Task: estimate the ML-DFT-r2SCAN result for the (001) surface of W4Ge3 [C2/m].
Answer: E<sub>surf</sub> 1.49 J m⁻²

Q: What does ML-r2SCAN+rVV10 give for BeRh<sub>3</sub>Mg(110) surface [No. 221]?
A: The E<sub>surf</sub> is 2.23 J m⁻².

Q: What does ML-DFT-r2SCAN give for Bi<sub>2</sub>FeHf<sub>6</sub>(10-10) surface [No. 189]?
A: The E<sub>surf</sub> is 1.24 J m⁻².

Task: estimate the ML-DFT-PBEsol result for AlTi<sub>2</sub>(201) surface [No. 140].
Answer: E<sub>surf</sub> 2.02 J m⁻²